Estimates for ideal, clean interfaces

At the ML-r2SCAN+rVV10 level, F-43m InP(100) on Im-3 IrAs3(100) shows a work of separation of 1.93 J/m². At the ML-r2SCAN+rVV10 level, a VN(100)/Ru2Si(010) junction shows a work of separation of 2.72 J/m².